La6In5Pb (Cmmm) / ML-r2SCAN / rms electron group velocity at EF: 4.19 ×10⁵ m/s
ScBiPt5Pb3Au (P1) / ML-r2SCAN / rms electron group velocity at EF: 5.28 ×10⁵ m/s
Co4GaC2 (R-3m) / ML-r2SCAN / rms electron group velocity at EF: 2.41 ×10⁵ m/s
Sr4AlI4 (C2/m) / ML-r2SCAN / rms electron group velocity at EF: 2.49 ×10⁵ m/s
Sc2NiGa (Cmmm) / ML-r2SCAN / rms electron group velocity at EF: 4.58 ×10⁵ m/s
Co2Rh5Ir2 (C2/m) / ML-r2SCAN / rms electron group velocity at EF: 2.80 ×10⁵ m/s
Pd2CoTe6 (C2/m) / ML-r²SCAN+rVV10 / rms electron group velocity at EF: 5.62 ×10⁵ m/s
Cs4HgIr (P-3m1) / ML-r2SCAN / rms electron group velocity at EF: 2.93 ×10⁵ m/s
Ac3Sn2O (Pnma) / ML-r2SCAN / rms electron group velocity at EF: 2.76 ×10⁵ m/s
ScRu2B2C (I4/mmm) / ML-r2SCAN / rms electron group velocity at EF: 4.41 ×10⁵ m/s
SrRhCoSb2 (P4/nmm) / ML-r2SCAN / rms electron group velocity at EF: 4.14 ×10⁵ m/s
AgPd (Pmma) / ML-r2SCAN / rms electron group velocity at EF: 7.22 ×10⁵ m/s
HfTi3CrGe2 (R-3m) / ML-r2SCAN / rms electron group velocity at EF: 2.41 ×10⁵ m/s
CrMn6Al5 (Cmmm) / ML-r2SCAN / rms electron group velocity at EF: 3.40 ×10⁵ m/s
YScAg4 (P4/mmm) / ML-r2SCAN / rms electron group velocity at EF: 5.97 ×10⁵ m/s
Ba5As (Cmmm) / ML-r2SCAN / rms electron group velocity at EF: 2.61 ×10⁵ m/s
BaPt2AlCo (Amm2) / ML-r2SCAN / rms electron group velocity at EF: 3.76 ×10⁵ m/s
Ag12Pb (I4/mmm) / ML-r2SCAN / rms electron group velocity at EF: 9.6 ×10⁵ m/s
Li10V12Sn3Ge7 (P4_2/nmc) / ML-r2SCAN / rms electron group velocity at EF: 2.09 ×10⁵ m/s
Li3Mg6Zr6Ag2Te3 (Cmmm) / ML-r2SCAN / rms electron group velocity at EF: 3.21 ×10⁵ m/s
Ca3ZrAl24Ir4 (P4/mmm) / ML-r2SCAN / rms electron group velocity at EF: 4.30 ×10⁵ m/s
Si5Cr4Rh (P4/mmm) / ML-r2SCAN / rms electron group velocity at EF: 2.90 ×10⁵ m/s
VMoRhIr (Pmmm) / ML-r2SCAN / rms electron group velocity at EF: 6.23 ×10⁵ m/s
Ca2Pd3PtP4 (P-4m2) / ML-r2SCAN / rms electron group velocity at EF: 5.20 ×10⁵ m/s